Sn<sub>4</sub>Pd<sub>6</sub>Ca (P1, #1) was studied in ML-r2SCAN, where its ε<sub>2</sub>^inter(1 eV) equals 42.
SnCuSr (P-6m2, #187) was studied in ML-r2SCAN, where its ε<sub>2</sub>^inter(1 eV) equals 8.
Ag2Ni3As (C2/c) was studied in ML-r2SCAN, where its ε<sub>2</sub>^inter(1 eV) equals 38.
PtFeScLaBa (P4/mmm, #123) was studied in ML-r2SCAN, where its ε<sub>2</sub>^inter(1 eV) equals 28.
Within ML-r2SCAN, AuBi<sub>2</sub>AlCa<sub>3</sub> (Pmmn, #59) is found to have an ε<sub>2</sub>^inter(1 eV) of 9.
Al<sub>3</sub>InRh (P1, #1) was studied in ML-r2SCAN, where its ε<sub>2</sub>^inter(1 eV) equals 43.
Within ML-r2SCAN, Li4ZrScSi2 (P-3m1) is found to have an ε<sub>2</sub>^inter(1 eV) of 14.
Within ML-r2SCAN, GaCdCr<sub>3</sub>PuS<sub>8</sub> (I4/mmm, #139) is found to have an ε<sub>2</sub>^inter(1 eV) of 2.7.
Sc<sub>4</sub>Lu<sub>2</sub>B<sub>3</sub>O<sub>3</sub> (C2/m, #12) was studied in ML-r2SCAN, where its ε<sub>2</sub>^inter(1 eV) equals 15.
Pb<sub>3</sub>HgZn<sub>11</sub>Mn<sub>2</sub> (Cm, #8) was studied in ML-r2SCAN, where its ε<sub>2</sub>^inter(1 eV) equals 69.
Within ML-r2SCAN, Nb3Pt2 (I4/mmm) is found to have an ε<sub>2</sub>^inter(1 eV) of 47.
La4FeSiRh2 (Pmmm) was studied in ML-r2SCAN, where its ε<sub>2</sub>^inter(1 eV) equals 34.
Within ML-r2SCAN, SrFe4Al2 (R3) is found to have an ε<sub>2</sub>^inter(1 eV) of 34.
Within ML-r2SCAN, La7O8 (Fm-3m) is found to have an ε<sub>2</sub>^inter(1 eV) of 4.7.
Within ML-r2SCAN, Ga<sub>4</sub>AuCa (P2<sub>1</sub>/m, #11) is found to have an ε<sub>2</sub>^inter(1 eV) of 58.
TaErC<sub>2</sub> (Pnma, #62) was studied in ML-r2SCAN, where its ε<sub>2</sub>^inter(1 eV) equals 24.